Rough figures, taken from calculations and perturbed at random

zincite (ZnO), Sn(Zn)
functional: approximate HSE06
(+2/+1) charge transition level above the VBM: 2.45 eV

alpha-Al2O3 (#167), (Ga(Al) + Mg(Al)) complex
functional: approximate HSE06
binding energy (Ga(Al)^{0} + Mg(Al)^{0} ⇌ (Ga(Al)-Mg(Al))^{0}, isolated defects minus complex): -0.14 eV

InP (F-43m), Cu migration by the interstitial mechanism, zinc-blende, charge +1
functional: approximate r²SCAN
barrier to long-range migration in three dimensions: 0.51 eV

zinc-blende GaP, (O(P) + Zn(Ga)) complex
functional: approximate HSE06
binding energy (O(P)^{-1} + Zn(Ga)^{-1} ⇌ (O(P)-Zn(Ga))^{-2}, isolated defects minus complex): 0 eV

cubic Y2O3, (V(O) + H(i)) complex
functional: approximate HSE06
remark: the atom fills the vacancy
binding energy (neutral defects, isolated defects minus complex): 2.85 eV

rutile (TiO2), (V(O) + V(O)) complex
functional: approximate HSE06
remark: sensitive to the host's soft mode; v_O–v_O(+4) may not be converged
(+4/0) charge transition level below the CBM: -0.1 eV

wurtzite AlN (P63mc), Zr on Al's site next to interstitial N
functional: approximate HSE06
binding energy (Fermi energy at the conduction band edge, isolated defects minus complex): 1.73 eV

β-Ga2O3, (Be(Ga) + Zr(Ga)) complex
functional: approximate HSE06
binding energy (Be(Ga)^{0} + Zr(Ga)^{+1} ⇌ (Be(Ga)-Zr(Ga))^{+1}, isolated defects minus complex): 0.17 eV

SiO2 (P3221), S migration by the vacancy mechanism, α-quartz, on O's site, paired with a vacancy of O, charge +2
functional: approximate r²SCAN
remark: r2SCAN's barrier changed by +0.54 eV from the smaller supercell to the larger, so it may not be converged in the cell's size; The r2SCAN search in 72 sites also met a path whose top is at only about 2.7 eV; The lowest form's or the saddle's largest moves, in the smaller cell and then in HSE06, add up to over 0.8 Å, so HSE06's value is less sure
barrier to long-range migration in three dimensions: 3.71 eV

monoclinic ZrO2 (#14), (C(O) + N(O)) complex
functional: approximate HSE06
remark: a level of C_O–N_O may be missing
binding energy (neutral defects, isolated defects minus complex): 3.36 eV

HfZrO4 (Pc), La on Zr's site next to interstitial H, an ordered alloy
functional: approximate HSE06
remark: the host may rearrange around La_Zr–H_i(+2); the host may rearrange around La_Zr(+1)
binding energy (La(Zr)^{+1} + H(i)^{+1} ⇌ (La(Zr)-H(i))^{+2}, isolated defects minus complex): -0.42 eV

monoclinic HfO2 (P21/c), In on Hf's site next to Mg on Hf's site
functional: approximate HSE06
remark: the host may rearrange around In_Hf–Mg_Hf(0)
(0/-1) charge transition level below the CBM: 4.61 eV

3C-SiC (#216), (N(C) + O(C)) complex
functional: approximate HSE06
binding energy (Fermi energy at the conduction band edge, isolated defects minus complex): -0.01 eV

diamond cubic Si (Fd-3m), Ge on Si's site next to Pt on Si's site
functional: approximate HSE06
(+2/+1) charge transition level above the VBM: 0.23 eV

C (Fd-3m), Mg on C's site next to interstitial C
functional: approximate HSE06
remark: Mg_C–C_i(+1) has rearranged away from the named sites
(+1/-1) charge transition level above the VBM: 3.19 eV

diamond-cubic Ge (Fd-3m), P on Ge's site next to Si on Ge's site
functional: approximate HSE06
binding energy (Fermi energy at the conduction band edge, isolated defects minus complex): -0.16 eV

rock-salt MgO, oxygen-vacancy-assisted migration of oxygen-site fluorine, q = +3
functional: approximate HSE06
remark: The guest and the vacancy have formal charges of one sign, so they may repel, and be kept together only by the definition
barrier to long-range migration in three dimensions: 1.03 eV

wurtzite GaN, (As(N) + N(i)) complex
functional: approximate HSE06
(+1/0) charge transition level above the VBM: 1.91 eV

hafnon (HfSiO4), (Al(Si) + B(Si)) complex
functional: approximate HSE06
remark: Al_Si–B_Si can rearrange into a lower defect
(-1/-2) charge transition level above the VBM: 1.63 eV

zinc-blende GaAs (#216), (V(Ga) + H(i)) complex
functional: approximate HSE06
remark: v_Ga–H_i can rearrange into a lower defect; v_Ga can rearrange into a lower defect
binding energy (V(Ga)^{-1} + H(i)^{+1} ⇌ (V(Ga)-H(i))^{0}, isolated defects minus complex): 1.71 eV

bixbyite Sc2O3, scandium-vacancy-assisted migration of scandium-site lanthanum, q = -3
functional: approximate r²SCAN
barrier to long-range migration in three dimensions: 2.84 eV

tetragonal SrTiO3, migration of the ruthenium interstitial, q = +1, unpaired electrons: 1
functional: approximate r²SCAN
remark: The search reached its limit of time before it had tried every likely hop, so a lower path is likelier than usual; The lowest form's or the saddle's largest moves, in the smaller cell and then in HSE06, add up to over 0.8 Å, so HSE06's value is less sure
barrier to long-range migration in three dimensions: 1.64 eV

CaF2 (Fm-3m), La on Ca's site next to interstitial H
functional: approximate HSE06
remark: La_Ca–H_i(+2) is lower with its parts further apart
(+2/0) charge transition level above the VBM: 5.2 eV

hexagonal La2O3 (#164), C(O)
functional: approximate HSE06
remark: the host may rearrange around C_O(+4); the host may rearrange around C_O(+2)
(+4/+2) charge transition level above the VBM: 3.11 eV